Surrogate-model predictions

ML-HSE06 run on 4H-SiC (P63mc), Na on C's site next to interstitial N finished: binding energy (positive if they attract) (Na_C(-2) + N_i(0) → Na_C–N_i(-2)) = 1.14 eV
estimated HSE06 run on wurtzite GaN, first-neighbour pair formed by the F-on-N substitution and the C-on-Ga substitution finished: binding energy (positive if they attract) (between neutral defects) = 2.12 eV
ML-HSE06 run on diamond cubic Si, nearest-neighbor pair of a N_i interstitial and Au substituting for Si finished: energy lowering upon pairing, Au_Si(-1) + N_i(0) → Au_Si–N_i(-1) = 1.41 eV
ML-predicted HSE06 run on MgO (Fm-3m), interstitial H in the first coordination shell of substitutional Be on the Mg site finished: binding energy (positive if they attract) (Be_Mg(0) + H_i(+1) → Be_Mg–H_i(+1)) = 1.17 eV
ML-estimated HSE06 run on α-Al2O3 (R-3c), Fe on the Al site next to a H_i interstitial finished: binding energy associated with Fe_Al(0) + H_i(+1) → Fe_Al–H_i(+1) = 0.2 eV
surrogate r2SCAN run on SnO (P4/nmm), C(i)^+4, tetragonal finished: migration energy = 1.23 eV
estimated HSE06 run on β-Ga2O3 (C2/m), single Li atom replacing Ga in the first coordination shell of I on the O sublattice finished: binding energy evaluated at the host's own trapped hole's level = 4.25 eV
ML-predicted HSE06 run on zinc-blende SiGe (F-43m), single As atom replacing Ge immediately neighbouring the Ge monovacancy, an ordered alloy finished: binding energy (positive if they attract) (Fermi level at the valence band's top) = 0.19 eV
ML-estimated HSE06 run on β-Si3N4, first-neighbour pair formed by As at a site normally held by Si and the S_N substitutional defect (remark: shallow levels aren't counted) finished: thermodynamic charge transition level (+2/0) from the valence band = 2.25 eV
estimated r2SCAN run on SnO2 (P42/mnm), Fe interstitial, q = +3, rutile finished: kinetic barrier to long-range diffusion = 0.53 eV
estimated r2SCAN run on bulk 2H-WS2, Sb_int in charge state +1 finished: migration enthalpy = 1.06 eV
surrogate HSE06 run on monoclinic ZrO2, Si on Zr's site next to interstitial K finished: binding energy of the neutral pair = 1.33 eV
ML-predicted HSE06 run on wurtzite ZnO (P63mc), Co at an interstitial site and a single Sr atom replacing Zn side by side finished: binding energy with the Fermi level at the valence band's top = 0 eV
surrogate HSE06 run on baddeleyite-type HfO2, Mo_Hf-V_Hf complex finished: complex binding energy, Mo_Hf(0) + v_Hf(-4) → Mo_Hf–v_Hf(-4) = 0.22 eV
estimated HSE06 run on HfZrO4 (Pc), complex of Si on the Zr site and interstitial O, an ordered alloy finished: pair binding energy (Si_Zr(0) + O_i(+2) → Si_Zr–O_i(+2)) = 1.21 eV
ML-HSE06 run on crystalline InGaZnO4, with Ga and Zn ordered in rows, calcium atom occupying a gallium site next to the gallium vacancy (remark: shallow levels aren't counted) finished: energy of the -1/-3 transition above the valence band top = 2.13 eV